- Y3Pd4Si2 [C2/m]: ML-r²SCAN ρ × λ (worst axis) 37 ×10⁻¹⁶ Ω m²